Crystal; Symmetry; Functional; Result
monoclinic Sc2Te4O11; C2/c; ML-hybrid DFT (HSE06); predicted direct band gap with SOC 4.56 eV
orthorhombic ZnFeO2; Fdd2; ML-r2SCAN+U; centroid of the phonon DOS 304 cm-1